Estimated by a model fitted to DFT

{"formula": "ferroelectric orthorhombic hafnium(IV) oxide", "case": "Se_O-Sr_Hf associate", "xc": "ML-HSE06 hybrid DFT", "remark": "shallow levels aren't counted", "transition level below conduction band (+4/+2) [eV]": 4.86}
{"formula": "quartz-type germanium(IV) oxide", "case": "S_O-Cr_i associate", "xc": "ML-estimated HSE06 hybrid DFT", "remark": "shallow levels aren't counted", "transition level below conduction band (+3/+2) [eV]": 5.15}
{"formula": "α-quartz silicon(IV) oxide", "sg": "P3221", "case": "P_Si-S_O associate", "xc": "ML-estimated HSE06 hybrid DFT", "remark": "shallow levels aren't counted", "transition level below conduction band (+2/+1) [eV]": 7.76}
{"formula": "β-Ga2O3", "sg": "C2/m", "case": "La on Ga's site next to a vacancy of Ga", "xc": "ML-predicted HSE06 hybrid DFT", "remark": "shallow levels aren't counted", "transition level below conduction band (+1/0) [eV]": 2.88}
{"formula": "4H-carborundum", "case": "Ni_C-O_i associate", "xc": "surrogate HSE06 hybrid DFT", "remark": "shallow levels aren't counted", "transition level below conduction band (+2/+1) [eV]": 2.45}
{"formula": "B1 magnesium monoxide", "case": "Al_Mg-C_O associate", "xc": "ML-estimated HSE06 hybrid DFT", "remark": "shallow levels aren't counted", "transition level below conduction band (+7/+5) [eV]": 6.01}
{"formula": "wurtzite aluminium nitride", "sg": "P63mc", "case": "Cd_Al-V_N associate", "xc": "ML-estimated HSE06 hybrid DFT", "remark": "shallow levels aren't counted", "transition level below conduction band (0/-1) [eV]": 0.86}
{"formula": "α-gallium mononitride", "case": "Cd_Ga-Cu_i associate", "xc": "surrogate HSE06 hybrid DFT", "remark": "shallow levels aren't counted", "transition level below conduction band (+1/0) [eV]": 2.05}
{"formula": "α-Al2O3", "sg": "R-3c", "case": "Ni on Al's site next to interstitial H", "xc": "surrogate HSE06 hybrid DFT", "remark": "shallow levels aren't counted", "transition level below conduction band (-2/-3) [eV]": 0.85}
{"formula": "cubic Sc2O3", "sg": "Ia-3", "case": "Al on Sc's site next to Ti on Sc's site", "xc": "surrogate HSE06 hybrid DFT", "remark": "shallow levels aren't counted", "transition level below conduction band (+2/+1) [eV]": 5.42}
{"formula": "tungstenite (tungsten(IV) sulfide)", "sg": "P63/mmc", "case": "Mg_W-V_S associate", "xc": "ML-HSE06 hybrid DFT", "remark": "shallow levels aren't counted", "transition level below conduction band (-1/-2) [eV]": 0.52}
{"formula": "diamond-cubic Ge", "sg": "Fd-3m", "case": "B on Ge's site next to Br on Ge's site", "xc": "estimated HSE06 hybrid DFT", "remark": "shallow levels aren't counted", "transition level below conduction band (+1/0) [eV]": 0.27}
{"formula": "cubic yttrium sesquioxide", "sg": "Ia-3", "case": "K_i-Y_i associate", "xc": "ML-HSE06 hybrid DFT", "remark": "shallow levels aren't counted", "transition level below conduction band (+4/+3) [eV]": 1.66}